A fitted model's guesses for real and hypothetical materials (not calculations).

amorphous Co6Si30Ti64 alloy by ML-r2SCAN (remark: a learned potential made the glass) => energy of formation -0.45 eV per atom
YCuTe2 (space group No. 10), (100) surface by ML-r2SCAN => ionisation energy 5.10 eV
ScAl3 on top of In2AsP(110) by ML-r2SCAN => specific interfacial energy 0.44 J m⁻²
Mg0.3125Cd0.125Zn0.5625O/InGaN (In content 25%) heterostructure on a (0001) Al0.1875Ga0.8125N substrate by ML-HSE06+SOC (remark: this method failed a lab check) => valence band step from In0.25Ga0.75N to Mg0.3125Cd0.125Zn0.5625O -0.39 eV
a-Si0.52B0.25C0.15N0.08 (mass density 2.042 g cm⁻³) by ML-r²SCAN+rVV10 (remark: a learned potential made the glass) => energy of formation 0.23 eV per atom
BaSc2S4 (space group No. 62), N atom occupying a S lattice site by ML-r²SCAN+rVV10 with HSE06 band edges (remark: further charges may be stable) => (0/-) acceptor level above the valence band 0.32 eV
Zn3O2S (space group No. 26) by ML-r²SCAN+rVV10 => ΔEf -1.39 eV per atom
Pd6CS2 (space group No. 12), pair of C_S and S_C antisite defects, charge: 0 by ML-r2SCAN => close anti-site pair energy 3.20 eV
TlYCdTe3 (space group Cmcm), at 300 K by ML-r²SCAN+rVV10 => lattice thermal conductivity without isotope scattering 0.59 W/m·K
GaAsSb (Sb content 50%)/ZnCdS (Zn content 37.5%) heterostructure on a (001) InP substrate by ML-HSE06+SOC (remark: this method failed a lab check) => valence band step from Zn0.375Cd0.625S to GaAs0.5Sb0.5 1.67 eV
Fm-3m TaN(100)/Pmc21 InGaN2(010) [wurtzite (10-10)] stack by ML-r²SCAN+rVV10 with HSE06 band edges (remark: this method failed a lab check) => barrier height ΦBn -0.06 eV
In0.9375Ga0.0625As0.9375Sb0.0625/In0.375Al0.5Ga0.125As on GaSb(001) by ML-HSE06+SOC (remark: this method failed a lab check) => valence band step from In0.375Al0.5Ga0.125As to In0.9375Ga0.0625As0.9375Sb0.0625 0.11 eV
Ni2CdGeS4 (space group Pmn21), Ni on Cd's site by ML-DD-RSH-CAM (remark: further charges may be stable) => (0/-) acceptor level above the valence band 1.78 eV
Ni2In on O-terminated diamond(110) by ML-r²SCAN with HSE06 band edges (remark: this method failed a lab check) => barrier height ΦBn 3.63 eV
RaMn2N2 (space group No. 139) by ML-r²SCAN+rVV10 => predicted band gap Eg 0.20 eV
Cs2LiZrTl2Sb2Cl15 (space group No. 163) by ML-r²SCAN+rVV10 => ΔEf -1.66 eV per atom
Ag2ScInO4 (space group No. 164) by ML-r2SCAN => r2SCAN-calculated ε_inf 5.23
InAlP (In content 18.75%)/InGaP (In content 37.5%) heterostructure on a (001) Al0.6875Ga0.3125As substrate by ML-HSE06+SOC (remark: this method failed a lab check) => valence band step from In0.375Ga0.625P to In0.1875Al0.8125P -0.39 eV
amorphous Si59Ge11Se27Te3 by ML-r²SCAN+rVV10 (remark: a learned potential made the glass) => energy of formation -0.03 eV per atom
CdZn3Se4 (space group P-1) by ML-r²SCAN+rVV10 => bulk modulus B 61 GPa
BiScO3/CaSn0.5Ge0.5O3 heterostructure on a (001) AgSbO3 substrate by an ML model of a dielectric-dependent hybrid+SOC (remark: this method failed a lab check) => valence band step from CaSn0.5Ge0.5O3 to BiScO3 1.56 eV
Y2Ir15Ni2 (space group No. 166), (10-11) surface by ML-r2SCAN => energy of carbon adsorption with the regularized-restored SCAN (r²SCAN) functional 1.18 eV
Pnma Ni2Si(001)/P-4m2 AlInP2(100) [zincblende (110)] stack by ML-r²SCAN+rVV10 with HSE06 band edges (remark: this method failed a lab check) => barrier height ΦBn 1.06 eV
ZnAl2O4 (space group No. 227), Si atom occupying an Al lattice site, in the growth limit that most favours this defect by ML-r²SCAN with HSE06 band edges (remark: further charges may be stable) => midgap formation energy 0.15 eV